# Machine-learning estimates for possibly hypothetical materials (not first-principles results)

zirconium carbide (100)/ML molybdenum disulfide | ML-r²SCAN+rVV10 with HSE06 band edges (remark: this method failed a lab check) | electron barrier: 0.17 eV
iron(110)/zinc gallate (001) stack | ML-r²SCAN+rVV10 with HSE06 band edges | electron barrier: 0.83 eV
Mg29Ni13Te14W (R3, rhombohedral) | ML-DFT (r2SCAN) | bulk modulus: 63 GPa
Au7In2Ga2 (C2/m, monoclinic), Ga_Au–Au_Ga double antisite, charge: 0 | ML-DFT (r2SCAN) | energy to exchange two nearby atoms: 0.34 eV
tantalum trialuminide contact to beryllium telluride (001) | ML-r²SCAN with HSE06 band edges (remark: this method failed a lab check) | electron barrier: 1.48 eV
TiMoSeS3 (P3m1, trigonal) | ML-r²SCAN+rVV10 | energy of formation: -1.16 eV per atom
Al0.48Si0.27Hf0.25O1.76 glass | ML-DFT (r2SCAN) (remark: a learned potential made the glass) | static dielectric constant: 9.2
TiSiOx glass (Ti:Si = 56:44) | ML-r²SCAN with HSE06's shift (remark: a learned potential made the glass; this method failed a lab check) | estimated Tauc gap: 4.42 eV
titanium disulfide/ML tin monoxide | ML-r²SCAN+rVV10 with HSE06 band edges (remark: this method failed a lab check) | electron barrier: 3.22 eV
AlOs/a-ZrO2 interface | ML-DFT (r2SCAN) (remark: a learned potential made the glass) | unrelaxed work of separation: 2.73 J/m²
(310)-oriented Ta3Ga2 surface (P4/mbm, tetragonal) | ML-DFT (r2SCAN) | work function: 4.43 eV
Pb2OBrF (Cmme) | ML-DFT (r2SCAN) | bulk modulus: 35.1 GPa
Zn0.6875Mg0.3125O–Ga0.9375Al0.0625N heterointerface, coherently strained to (10−10)-oriented GaN | ML-HSE06 with spin–orbit coupling (remark: this method failed a lab check) | hole barrier from the first layer into the second: -0.19 eV
AuMg3Zn8 (Fmmm, orthorhombic) | ML-DFT (r2SCAN) | plasma frequency: 6.53 eV
NbRh3 on 4H-SiC(000-1) | ML-DFT (r2SCAN) | interface energy: 0.79 J/m²
ScTi2O6 (P3, trigonal) | ML-DFT (r2SCAN) | estimated band gap: 0.73 eV
Be4(As2S6)3 (C2/m) | ML-r²SCAN+rVV10 | hole mass: 1.73 m_e
pentatungsten trisilicide (101) (I4/mcm)/Ag2ZnSiO4(010) (Pc) interface | ML-r²SCAN+rVV10 with HSE06 band edges (remark: this method failed a lab check) | electron barrier: 0.26 eV
Al0.69Mg0.27Ti0.04O1.39 glass | an ML model of a learned potential | density: 2.90 g/cm³
PbTi0.75Hf0.25O3–LaGa0.5Al0.5O3 heterointerface, coherently strained to (001)-oriented Sr0.5Pb0.5SnO3 | an ML model of a dielectric-dependent hybrid with spin–orbit coupling (remark: this method failed a lab check) | electron barrier from the first layer into the second: 1.92 eV
ZrCr2 contact to F-terminated diamond(110) | ML-DFT (r2SCAN) | interface energy: -3.41 J/m²
ZrGe3N4 (Cmmm), (201) surface | ML-DFT (PBEsol) | work function: 3.98 eV
Ba5V2O10 (C2221, orthorhombic) | ML-DFT (r2SCAN) (remark: without LO-TO splitting) | top optical phonon: 848 cm⁻¹
amorphous Y52Ti33Nb15 oxide | ML-r²SCAN+rVV10 (remark: a learned potential made the glass) | density: 4.83 g/cm³
(100)-oriented pyrochlore Sm2Tc2O7 surface | ML-DFT (r2SCAN) | surface energy: 1.87 J/m²
GaSb0.5As0.5–Ga0.125In0.875As heterointerface, coherently strained to (001)-oriented GaP0.375Sb0.625 | ML-HSE06 with spin–orbit coupling (remark: this method failed a lab check) | hole barrier from the first layer into the second: 0.25 eV
Sn0.93Bi0.07Ox glass | ML-r²SCAN+rVV10 (remark: a learned potential made the glass) | formation energy: -1.72 eV/atom
Sr3GeTe2Se2 (Pmn21, orthorhombic) | ML-hybrid DFT (HSE06) | estimated band gap: 1.70 eV
Sr2NiCu3Sb4 (P-4m2, tetragonal) | ML-DFT (r2SCAN) | plasma frequency: 4.12 eV
Hf0.41Zr0.32Ti0.14Y0.13O1.94 glass | ML-r²SCAN with HSE06's shift (remark: a learned potential made the glass; this method failed a lab check) | estimated Tauc gap: 4.47 eV
dimolybdenum nitride contact to zinc sulfide (001) | ML-r²SCAN with HSE06 band edges (remark: this method failed a lab check) | electron barrier: 1.34 eV
KS5AsO (R3m, rhombohedral) | ML-DD-RSH-CAM with spin-orbit coupling | estimated band gap: 4.14 eV